compound  space group  case  functional  remark  result
ZnSbCl7  #2  absolute temperature 300 K  ML-r²SCAN+rVV10  -  phonon thermal conductivity of the isotopically pure crystal 0.59 W/(m·K)
amorphous Y35Si28Ta27Ti10 oxide  -  -  ML-hybrid DFT (HSE06)  a learned potential made the glass  predicted energy gap including band tails 4.76 eV
crystalline NbN on amorphous SiO2  -  -  ML-DFT (r2SCAN)  a learned potential made the glass; this method failed a lab check  eWF 3.53 eV
NbCr2/diamond(100) metal-semiconductor junction  -  -  ML-r²SCAN with HSE06 band edges  this method failed a lab check  barrier height Φ_Bn 3.91 eV
Rh3Co3CaSr2  #74  -  ML-DFT (r2SCAN)  -  shear modulus μ 33.4 GPa
Ho2O2(CN2)  P-3m1  neutral O vacancy, O-rich  ML-DFT (r2SCAN)  -  formation enthalpy 6.27 eV
InAl4TiYO11  #6  -  ML-DFT (r2SCAN)  -  incompressibility 207 GPa
vanadium in aluminum at 750 K  -  -  ML-DFT (r2SCAN)  -  grain boundary segregation free energy -0.22 eV
cubic lead selenide (110)/cubic titanium cobalt antimonide (100) heterojunction  -  -  ML-r²SCAN+rVV10 with HSE06 band edges  -  ΔE_v (film relative to the substrate) 0.02 eV
LaO2(001) surface  #129  -  ML-r²SCAN+rVV10  -  surface energy γ 0.73 J m⁻²
GaOF  P4/nmm  N on O's site  ML-r²SCAN with HSE06 band edges  further charges may be stable  acceptor level (0/1-) above E_v 2.54 eV
MgPb2CaTe2O12  #160  -  ML-r²SCAN+rVV10  -  incompressibility 134 GPa
PtPd3IrMg3  #8  -  ML-DFT (r2SCAN)  -  plasma energy 3.85 eV
ZnLiAsO4  #74  As antisite on the Zn site  ML-hybrid DFT (HSE06)  further charges may be stable  acceptor level (0/1-) above E_v 3.87 eV
Zr14Mg2Te3S21  #166  -  ML-r²SCAN+rVV10  without LO-TO splitting  highest Γ-point phonon frequency 376 cm⁻¹
Sc2O3 (scandium(III) oxide)  #206  N-on-O substitution  ML-hybrid DFT (HSE06)  further charges may be stable  acceptor level (0/1-) above E_v 2.19 eV
TaTi3Si4  #6  -  ML-DFT (r2SCAN)  -  incompressibility 167 GPa
iridium(111) bonded to lithium oxide (111)  -  -  ML-r²SCAN+rVV10 with HSE06 band edges  -  barrier height Φ_Bn 5.47 eV
Li7Cu21Ni7Te3Rh2  #85  -  ML-DFT (r2SCAN)  -  plasma energy 3.18 eV
delafossite PtCoO2(0001)/monoclinic hafnium triselenide (001) junction  -  -  ML-r²SCAN+rVV10  this method failed a lab check  interface separation energy 2.53 J m⁻²
Al2CdB2Pb2O10  P21/c  -  ML-DFT (r2SCAN)  without LO-TO splitting  highest Γ-point phonon frequency 1273 cm⁻¹
La4Na2C7N14  #139  -  ML-DFT (r2SCAN)  -  κ_L (avg., isotopically pure, 300 K, r2SCAN-BTE) 2.36 W/(m·K)
trigonal Ho2O2Se(0001)/tetragonal barium titanate (100) heterojunction  -  -  ML-r²SCAN+rVV10 with HSE06 band edges  4f levels left out  ΔE_v (film relative to the substrate) 1.98 eV
VIr on O-terminated diamond(001)  -  -  ML-r²SCAN with HSE06 band edges  this method failed a lab check  barrier height Φ_Bn 3.23 eV